Neural-network predictions for materials that may not exist

When melt-quenched amorphous Ge36Si37Te27 (at.%) is calculated with ML-r2SCAN with HSE06's shift (remark: a learned potential made the glass; this method failed a lab check), the predicted optical gap E_opt from Tauc extrapolation is 0.6 eV. When amorphous Bi54Fe46 oxide is calculated with ML-r2SCAN+rVV10 (remark: a learned potential made the glass), the mass density ρ_m is 7.5 g/cc.